Estimated by a model fitted to DFT

* YCu5 (10-10) on top of Na2O (111): ML-estimated r2SCAN+rVV10 (remark: this method failed a lab check: work of separation) separation work 1 J/m2
* PdHg (101) on top of Sc2Si2O7 (010): ML-estimated r2SCAN+rVV10 (remark: this method failed a lab check: work of separation) separation work 0.68 J/m2
* MoC (10-10) on top of TaB2 (10-12): ML-estimated r2SCAN+rVV10 separation work 4.4 J/m2
* YCu5 (10-10) on top of SnSe2 (0001): ML-estimated r2SCAN+rVV10 (remark: this method failed a lab check: work of separation) separation work 2.93 J/m2
* Ti5Al2C3 (0001) on top of ScNi2 (111): ML-estimated r2SCAN+rVV10 separation work 4.49 J/m2
* hexagonal BN (0001) on top of InVO4 (010): ML-estimated r2SCAN+rVV10 separation work 0.34 J/m2
* Ti3O (0001) on top of Ta2C (0001): ML-estimated r2SCAN+rVV10 separation work 5.22 J/m2
* FeNi (001) on top of Ti5Si3 (0001): ML-estimated r2SCAN+rVV10 separation work 3.92 J/m2
* NbPd3 (101) on top of Sn (110): ML-estimated r2SCAN+rVV10 separation work 3.19 J/m2
* Pnnm Ti2Se(110) on F-43m BAs(110): ML-estimated r2SCAN+rVV10 (remark: this method failed a lab check: work of separation) separation work 3.02 J/m2
* I4/mmm Gd2BiO2(001) on I4/mmm Pt2Si(112): ML-estimated r2SCAN+rVV10 separation work 2.88 J/m2
* P213 CoSi(100) on Cmcm HfGe2(010): ML-estimated r2SCAN+rVV10 separation work 2.97 J/m2
* P-3m1 SnS2(0001) on P-3m1 CaMg2Sb2(0001): ML-estimated r2SCAN+rVV10 separation work 0.45 J/m2
* Pm-3m Na3OCl(110) on I-42d AgGaSe2(101): ML-estimated r2SCAN+rVV10 separation work 0.7 J/m2
* Mo2B (001) on top of ScAl3 (100): ML-estimated r2SCAN+rVV10 separation work 4.65 J/m2
* Nb2AlC (0001) on top of RuB2 (110): ML-estimated r2SCAN+rVV10 separation work 5.66 J/m2